# Values estimated by a neural network for known or invented materials (not calculations)

We ran ML-r²SCAN+rVV10 on the (100) surface of Sc3AlAs4 (space group P-43m) (from the bulk band edges) and found that its ionization energy is 5.20 eV.

We ran ML-r²SCAN+rVV10 on LaMoS14Ta3W3 (space group P6_3/m) and found that its electron effective mass m* is 1.49 m_e.

When a-Sr–Bi–O (24.7 at.% Sr, 20.2 at.% Bi and 55.1 at.% O) is calculated with ML-r²SCAN+rVV10 (remark: a learned potential made the glass), the density (d) is 6.26 g/cm^3.

When a (100)-oriented AsBa2NiO3Sc surface (space group P4/nmm) is calculated with ML-DFT-r2SCAN, the vacuum work function is 2.56 eV.

When O6RaSrTaY (space group P2_1) is calculated with ML-DD-RSH-CAM with spin-orbit coupling, the estimated energy gap is 6.53 eV.

When KO8WY3 (space group Cmcm) is calculated with ML-DFT-r2SCAN, the electron effective mass m* is 4.8 m_e.

When Ca4ZnIn3 (space group Pm) is calculated with ML-DFT-r2SCAN, the estimated energy gap is 0.00 eV.

When amorphous Hf76Zr24 oxynitride with 68% N is calculated with ML-r²SCAN with HSE06's shift (remark: a learned potential made the glass; this method failed a lab check), the estimated Tauc band gap is 2.87 eV.

When hexagonal InN(0001)A with a rock-salt GdSb(100) overlayer is calculated with ML-r²SCAN+rVV10 (remark: this method failed a lab check), the work of separation W_sep is 1.97 J/m2.

When Br4OsY4 (space group C2/c) is calculated with ML-DFT-HSE06, the optical dielectric constant is 7.17.

We ran ML-DFT-r2SCAN on Ge4Mn4Zr3 (space group Immm) and found that its unscreened plasma frequency is 1.86 eV.

We ran ML-DFT-r2SCAN on CaGaMg2Ru (space group P4/mmm) and found that its unscreened plasma frequency is 4.43 eV.